Estimated by a model fitted to DFT

| crystal | space group | system | method | migration barrier [eV] |
|---|---|---|---|---|
| monoclinic zirconia | P2₁/c | interstitial nitrogen diffusion, singly positive | estimated r2SCAN meta-GGA | 2.36 |
| zircon-type hafnium silicate | I4₁/amd | interstitial manganese diffusion, doubly positive | ML-r2SCAN meta-GGA | 0.41 |